Estimated by a model fitted to DFT

* F-43m InP(100) on Fm-3m RbI(100): ML-r2SCAN+rVV10 ideal work of separation (W_sep) 0.3 J/m²
* rhombohedral Bi2Te2S(0001)/HfO2(010) [Pbca]: ML-r2SCAN+rVV10 ideal work of separation (W_sep) 0.38 J/m²
* cubic V3Sn(100)/hexagonal InGaO3(10-12): ML-r2SCAN+rVV10 (remark: this method failed a lab check: work of separation) ideal work of separation (W_sep) 2.87 J/m²
* orthorhombic Ru4Si3(001)/trigonal HfS2(0001): ML-r2SCAN+rVV10 (remark: this method failed a lab check: work of separation) ideal work of separation (W_sep) 0.75 J/m²
* hexagonal LaGa2(10-11)/face-centered cubic Ac(111): ML-r2SCAN+rVV10 ideal work of separation (W_sep) 1.75 J/m²
* Fddd TiGe2(010) on P63/mmc Li3P(10-10): ML-r2SCAN+rVV10 (remark: this method failed a lab check: work of separation) ideal work of separation (W_sep) 0.87 J/m²
* orthorhombic NbB(010)/rhombohedral Y6WO12(01-12): ML-r2SCAN+rVV10 (remark: this method failed a lab check: work of separation) ideal work of separation (W_sep) 2.04 J/m²
* ε-Cu15Si4(100)/tetragonal Ti4O5(001): ML-r2SCAN+rVV10 ideal work of separation (W_sep) 1.98 J/m²
* orthorhombic YGe3(021)/tetragonal ZrS(001): ML-r2SCAN+rVV10 ideal work of separation (W_sep) 0.76 J/m²
* cubic Nb3Sn(110)/monoclinic Ba2TiO4(10-1): ML-r2SCAN+rVV10 (remark: this method failed a lab check: work of separation) ideal work of separation (W_sep) 1.87 J/m²
* film of Ta(110) on YB6(111) (calcium hexaboride type): ML-r2SCAN+rVV10 (remark: this method has passed no lab check, and failed one on pairs that react) separation work 4.38 J/m²
* pyrite-type PdSb2(111)/monoclinic Pt6Si5(001): ML-r2SCAN+rVV10 ideal work of separation (W_sep) 2.27 J/m²